Estimated by a model fitted to DFT

ML-predicted HSE06 gives one Zn atom in place of a host In atom paired with one As atom in place of a host In atom at nearest-neighbour distance in zinc-blende InP (F-43m) a reaction energy gain for As_In(+1) + Zn_In(-1) → As_In–Zn_In(0) of 0.33 eV.
surrogate HSE06 gives the S_N substitutional defect adjacent to one Te atom in place of a host N atom in wurtzite AlN (P63mc) a pair binding energy (S_N(0) + Te_N(0) → S_N–Te_N(0)) of 0.51 eV.
ML-predicted HSE06 predicts that a nearest-neighbor pair of fluorine in place of one carbon atom and chlorine in place of one carbon atom in 4H-SiC has a binding energy at E_F = mid-gap of 0.32 eV.
surrogate HSE06 gives substitutional In on the Al site with a single Sb atom replacing Al as its nearest neighbour in α-Al2O3 a binding energy for E_F pinned at the valence band's top of -0.14 eV.
ML-estimated HSE06 gives Ag at a Mg site paired with Sc in place of one Mg atom in rock-salt MgO an energy released by the reaction Ag_Mg(+1) + Sc_Mg(+1) → Ag_Mg–Sc_Mg(+2) of -0.28 eV.
estimated HSE06 predicts that a complex of a C atom occupying a Si site and Nb in place of one Si atom in beta-Si3N4 has a binding energy of the complex formed via C_Si(+1) + Nb_Si(+1) → C_Si–Nb_Si(+2) of 0.26 eV.
surrogate HSE06 predicts that the P_O-Si_Hf pair in HfZrO4 (Pc) (an ordered alloy) has an equilibrium binding energy at the conduction band's bottom of 0.18 eV.
ML-predicted HSE06 gives a Hf atom occupying a Ga site paired with Sr on the Ga site in wurtzite GaN (P63mc) a binding energy with the Fermi level at the conduction band's bottom of 0.54 eV.